Learned estimates of DFT results for real and hypothetical materials.

At the ML-r2SCAN+rVV10 level, monoclinic C10H16BiIN4S2 [C2/c] shows a CBM effective mass of 3 m_0.
At the ML-r²SCAN level, monoclinic sodium tetratitanate [C2/m] shows a CBM effective mass of 4 m_0.
According to ML-r2SCAN+U+rVV10, triclinic PbSn2Zn3Cl18 [P-1] has a CBM effective mass of 1.7 m_0.
According to ML-r²SCAN, tetragonal PaSn2Rb3O6 [P-4b2] has a CBM effective mass of 3 m_0.
At the ML-r2SCAN, without spin-orbit coupling, over all directions level, monoclinic Al5K7As10S17 [P2/c] shows a CBM effective mass of 1.9 m_0.
At the ML-r2SCAN+rVV10 level, monoclinic tetrachlorogermane [P2_1/c] shows a CBM effective mass of 1.0 m_0.
According to ML-r²SCAN, rhombohedral Pt4BaP6 [R-3] has a CBM effective mass of 0.4 m_0.
At the ML-r2SCAN+rVV10 level, triclinic C6H9NO7S [P-1] shows a CBM effective mass of 8 m_0.
According to ML-r²SCAN, orthorhombic GaRbH2 [Pnma] has a CBM effective mass of 0.4 m_0.
At the ML-r2SCAN+rVV10 level, orthorhombic PaPbRbS4 [Imma] shows a CBM effective mass of 11 m_0.
At the ML-r2SCAN+rVV10 level, Cs5AsS4Cl2 [Amm2] shows a CBM effective mass of 1.6 m_0.
According to ML-r2SCAN+rVV10, triclinic CuNaSO [P-1] has a CBM effective mass of 0.7 m_0.
According to ML-r²SCAN, orthorhombic Cs4H4I4Cl21F7 [Cmcm] has a CBM effective mass of 4 m_0.
At the ML-r2SCAN+rVV10 level, Rb2TiTe2Se [C2/c] shows a CBM effective mass of 1.7 m_0.
At the ML-r2SCAN+rVV10 level, rhombohedral LaSrPS [R3m] shows a CBM effective mass of 0.4 m_0.
At the ML-r²SCAN level, CaAgF5 [P21/c] shows a CBM effective mass of 7 m_0.
At the ML-r2SCAN+rVV10 level, rhombohedral YCaPTe [R3m] shows a CBM effective mass of 0.3 m_0.
At the ML-r2SCAN+rVV10 level, rhombohedral Bi6UY2K2Te15 [R3m] shows a CBM effective mass of 6 m_0.
According to ML-r²SCAN, monoclinic potassium trichloridocuprate(II) [C2/c] has a CBM effective mass of 14 m_0.
According to ML-r2SCAN+U, monoclinic Co3Se4O10Br2 [C2/m] has a CBM effective mass of 8 m_0.
According to ML-r2SCAN+rVV10, monoclinic C12H8WN2O4Fe [P2_1/m] has a CBM effective mass of 5 m_0.
At the ML-r2SCAN+rVV10 level, triclinic C13H21PO2 [P-1] shows a CBM effective mass of 7 m_0.
According to ML-r²SCAN, tetragonal PbSr2MgF8 [I4/mmm] has a CBM effective mass of 1.1 m_0.
According to ML-r2SCAN+rVV10, monoclinic Hf3BN5 [P2_1/c] has a CBM effective mass of 0.9 m_0.